# Machine-learning estimates for possibly hypothetical materials (not calculations)

Rb2Sc2Zn2Se14S (Immm), 300 K
functional: ML-r²SCAN+rVV10
κ_lat without phonon-isotope scattering: 0.60 W/m·K

B5P3Te3 (Pmm2), 300 K
functional: ML-r2SCAN meta-GGA
κ_lat without phonon-isotope scattering: 60 W/m·K

Sr2ZnTeO6 (C2/m), at 300 K
functional: ML-r2SCAN meta-GGA
κ_lat without phonon-isotope scattering: 1.87 W/m·K

C3H4N2OS (P21/c), 300 K
functional: ML-r2SCAN meta-GGA
κ_lat without phonon-isotope scattering: 1.81 W/m·K

Mg3Mn3In2Fe2Te8 (P-1), temperature: 300
functional: ML-r2SCAN meta-GGA
isotopically pure average lattice thermal conductivity at room temperature (r2SCAN, BTE): 0.67 W/m·K

Sr2OTe (Pmmn)
functional: ML-r2SCAN meta-GGA
isotopically pure average lattice thermal conductivity at room temperature (r2SCAN, BTE): 3.2 W/m·K

CaWMoO7 (P21/c), temperature: 300
functional: ML-r2SCAN meta-GGA
isotopically pure average lattice thermal conductivity at room temperature (r2SCAN, BTE): 0.92 W/m·K

MgHg2O3 (Cmc21), at 300 K
functional: ML-r2SCAN meta-GGA
κ_lat without phonon-isotope scattering: 1.14 W/m·K